Output of a DFT surrogate for materials that may not exist (not calculations):

Sc2(CO3)3 in R32, (02-21) surface plane, from the bulk band edges | ML-HSE06 | ionization energy 8.80 eV
CsCuGe2Hf4N8 in P-3m1 | ML-r²SCAN | shear modulus 56 GPa
BaAu2Ge2 in I4/mmm | ML-r²SCAN (remark: without LO-TO splitting) | top optical phonon 179 cm-1
aluminum antimonide/In0.6875Ga0.3125As0.5P0.5 heterojunction grown on Si0.375Ge0.625(001) | ML-HSE06+SOC (remark: this method failed a lab check) | hole barrier from the first layer into the second 0.75 eV
glassy GeZnOx (Ge:Zn = 59:41) | ML-r²SCAN (remark: a learned potential made the glass) | static dielectric constant 9.7
Cs2Ta2Co6Sn2Te11 in P-43m, Ta vacancy | ML-HSE06 (remark: further charges may be stable) | transition level above valence band (+1/0) 0.29 eV
glassy SiTaLaOx (Si:Ta:La = 47:32:21) | ML-r²SCAN (remark: a learned potential made the glass) | static dielectric constant 11.1
RaSr2(O2)3 in P-1 | ML-HSE06 | estimated band gap 4.63 eV
NaLaPdO3 in P-1 | ML-r²SCAN | mean electron mass 0.67 m_e
InFe2SnS2O11 in Pnma | ML-r²SCAN+U | hole mass 11.6 m_e
Ra2MgPdO6 in I4/m | ML-r²SCAN | energy of formation -1.90 eV/atom
Ti2GaBi2Rh in Pm, (001) surface | ML-RPBE | adsorption energy of H by RPBE -0.21 eV